Surrogate-model predictions

Calculations on V$_{Sb}^{0}$ in K$_{2}$Pd$_{2}$Sb in R$\bar{3}$m (Sb-rich regime) with ML-r²SCAN yield a formation energy E$_{f}$ of 2.75 eV. Calculations on V$_{Ni}^{0}$ in LaNi$_{4}$Pd$_{8}$ in P2$_{1}$ (Ni-rich regime) with ML-r²SCAN yield a formation energy E$_{f}$ of 0.82 eV. Calculations on V$_{Ba}^{0}$ in Ba$_{3}$O in P6$_{3}$/mcm (Ba-rich regime) with ML-r²SCAN yield a formation energy E$_{f}$ of 0.92 eV. Calculations on V$_{O}^{0}$ in TbLiSi$_{2}$O$_{6}$ in C2/c (O-rich regime) with ML-HSE yield a formation energy E$_{f}$ of 5.76 eV. Calculations on V$_{F}^{0}$ in ZnF$_{2}$ in P4$_{2}$/mnm (F-rich regime) with ML-r2SCAN+U yield a formation energy E$_{f}$ of 5.80 eV. Calculations on V$_{Sb}^{0}$ in Ga$_{4}$SbN$_{3}$ in P$\bar{4}$3m (Sb-rich regime) with ML-r2SCAN+rVV10 yield a formation energy E$_{f}$ of 1.37 eV. With ML-r2SCAN+rVV10, we obtain for V$_{Al}^{0}$ in MgAlAsTe in R3m (Al-rich regime) a formation energy E$_{f}$ of 4.15 eV. Calculations on V$_{Sn}^{0}$ in SnOSe in P2$_{1}$3 (Sn-rich regime) with ML-r²SCAN yield a formation energy E$_{f}$ of 4.09 eV. With ML-r²SCAN, we obtain for V$_{Ti}^{0}$ in In$_{4}$Ti$_{3}$O$_{12}$ in R$\bar{3}$ (Ti-rich regime) a formation energy E$_{f}$ of 14.31 eV. Calculations on V$_{Ni}^{0}$ in NiSnIr$_{3}$ in Immm (Ni-rich regime) with ML-r²SCAN yield a formation energy E$_{f}$ of 1.08 eV. With ML-r²SCAN, we obtain for V$_{O}^{0}$ in In$_{6}$WO$_{12}$ in R$\bar{3}$ (O-rich regime) a formation energy E$_{f}$ of 4.01 eV. Calculations on a neutral Zr vacancy in MgZr3P2 in C2 (Zr-rich) with ML-r²SCAN yield a formation energy E$_{f}$ of 2.80 eV.